La8Ag12SbAs3 (Imm2, No. 44) | ML-DFT-r2SCAN | ħω_p: 2.0 eV